Estimates for ideal, clean interfaces

TiRu(110) [Pm-3m]/YAlO3(001) [Pnma] interface | estimated r²SCAN+rVV10 (remark: this method failed a lab check: work of separation) | work of separation: 2.53 J/m²
TaNi2(001) [I4/mmm]/Ru(10-11) [P6_3/mmc] interface | estimated r²SCAN+rVV10 | work of separation: 4.89 J/m²
Nd2O2Se(01-11) [P-3m1]/ZnCl2(100) [Pna2_1] interface | estimated r²SCAN+rVV10 | work of separation: 0.87 J/m²
Cu3Sn(100) [Pmmn]/Ta2C(0001) [P-3m1] interface | estimated r²SCAN+rVV10 | work of separation: 3.77 J/m²
Pt2Ge3(100) [Pnma]/IrSi(010) [Pnma] interface | estimated r²SCAN+rVV10 | work of separation: 3.42 J/m²
AlTi4N3(0001) [P6_3/mmc]/Li2Se(110) [Fm-3m] interface | estimated r²SCAN+rVV10 (remark: this method failed a lab check: work of separation) | work of separation: 1.55 J/m²
CaWO4(112) [I4_1/a]/ZnCN2(110) [I-42d] interface | estimated r²SCAN+rVV10 | work of separation: 0.57 J/m²
MgCl2(0001) [P-3m1]/InAs(100) [F-43m] interface | estimated r²SCAN+rVV10 | work of separation: 0.19 J/m²
BaNbO3(100) [Pm-3m]/Nb(111) [Im-3m] interface | estimated r²SCAN+rVV10 | work of separation: 2.92 J/m²
Ni3Si(100) [Pm-3m]/Na(110) [Im-3m] interface | estimated r²SCAN+rVV10 | work of separation: 1.63 J/m²
WN(0001) [P-6m2]/InP(111)B [F-43m] interface | estimated r²SCAN+rVV10 (remark: this method failed a lab check: work of separation) | work of separation: 3.78 J/m²
Zr5Al3C(10-10) [P6_3/mcm]/NdGa2(10-11) [P6/mmm] interface | estimated r²SCAN+rVV10 | work of separation: 2.51 J/m²
In(101) [I4/mmm]/Ge2ON2(110) [Cmc2_1] interface | estimated r²SCAN+rVV10 (remark: this method failed a lab check: work of separation) | work of separation: 1.47 J/m²
MoO2(100) [P2_1/c]/Mg2GeO4(111) [Fd-3m] interface | estimated r²SCAN+rVV10 (remark: this method failed a lab check: work of separation) | work of separation: 2.79 J/m²
ZrN(100) [Fm-3m]/Mo3Ge(110) [Pm-3n] interface | estimated r²SCAN+rVV10 | work of separation: 3.23 J/m²
HfSi2(021) [Cmcm]/Bi2GeO5(110) [Cmc2_1] interface | estimated r²SCAN+rVV10 (remark: this method failed a lab check: work of separation) | work of separation: 1.16 J/m²